Output of a DFT surrogate for materials that may not exist.

compound, space group, system, theory, remark, result
"PbZrO3/KNbO3 heterostructure, strained to PbZr0.75Sn0.25O3 (001)", -, -, an ML model of a dielectric-dependent hybrid + SOC, this method failed a lab check, conduction band lineup (KNbO3 measured from PbZrO3) -1.37 eV
hexagonal MnSb (10-10) contact on cubic RbF (100), -, -, ML-r2SCAN+rVV10 with HSE06 band edges, this method failed a lab check, electron Schottky barrier 4.49 eV
Bi8Ti5La12Se20O20(010) surface, "P1, no. 1", from the bulk band edges, ML-hybrid DFT (HSE06), -, IP 5.70 eV
TiZn on amorphous SiO2, -, -, ML-DFT (r2SCAN), a learned potential made the glass; this method failed a lab check, metal gate effective work function 3.97 eV